Machine-learned estimates follow: all values approximate what the named method would give, and none is a calculation or measurement. Some random noise has been added.

What does surrogate HSE give for the binding energy (positive if bound) for neutral defects of In on Ge's site next to Nb on Si's site in zinc-blende SiGe (F-43m, an ordered alloy)? 0.8 eV.
The surrogate HSE binding energy (positive if they attract) (between neutral defects) for Pt_Si–Pt_i in zinc blende Si0.5Ge0.5 (F-43m, ordered alloy) is 1.46 eV.
For the Eb for neutral defects (energy released on pairing) for a complex of an interstitial nitrogen atom and a chlorine substitutional in Ge, the surrogate HSE value is about 2.0 eV.
Going by surrogate HSE, the incremental binding energy (separate cluster and interstitial minus the combined complex, all neutral) for Pt at an interstitial site held at the dopant-decorated vacancy S2V in Si should be 3.1 eV.
As for silicon-I containing Al at an interstitial site attached to the dopant-decorated vacancy BiV (remark: all defects neutral), the interstitial-to-cluster binding energy with surrogate HSE comes out at 5.0 eV.
The surrogate HSE complex binding energy for neutral pair from neutral constituents (positive if bound) for a W interstitial defect complexed with Cr at a substitutional site in Si is 2.6 eV.
Surrogate HSE | the La_{Ge}–Pt_{i} pair in zinc-blende Si0.5Ge0.5 (atomically ordered alloy) | binding energy (positive if they attract) (between neutral defects) | 2.6 eV
The surrogate HSE number for the binding energy (positive if they attract) (between neutral defects) of Cr on Si's site next to interstitial C in zinc-blende SiGe (F-43m, an ordered alloy) is 2.3 eV.
The surrogate HSE value of the full dissociation energy (cost of separating the cluster into a vacancy and individual dopants, all neutral) for a vacancy whose nearest neighbours include three Ga and one C in diamond cubic Si (Fd-3m) is about 4.1 eV.
In surrogate HSE, the binding energy (positive if they attract) (between neutral defects) associated with the complex formed by a substitutional Be impurity and interstitial Co in diamond-cubic germanium (Fd-3m, #227) is 1.3 eV.
When Ni(Si)-Hf(Si) in zinc-blende SiGe (compositionally ordered alloy) is treated with surrogate HSE, the binding energy of the complex (neutral defects, positive means attraction) is 1.1 eV.
In surrogate HSE, the vacancy-dopant cluster binding energy (amount by which the neutral cluster lies below all its isolated neutral parts) associated with a dopant-vacancy complex of composition Zn3GeV in Si is 6.06 eV.
Surrogate HSE interstitial-to-cluster binding energy for Ge containing the Fe_i defect attached to a dopant-vacancy complex of composition SV (remark: all defects neutral): 3.2 eV.
Estimated capture energy (drop in energy on adding one neutral interstitial to the neutral cluster) for a single SeV defect in Si-I with one Al atom in an interstitial position attached (surrogate HSE): 5.4 eV.
If surrogate HSE is used for a chromium substitutional next to interstitial hafnium in diamond cubic silicon (#227), the resulting E_bind (> 0 is attractive) for neutral defects is about 2.52 eV.
The entry for an interstitial chlorine atom paired with an interstitial nitrogen atom in diamond-cubic Ge records the surrogate HSE association energy (> 0 is attractive) for neutral pair from neutral constituents as about 1.1 eV.
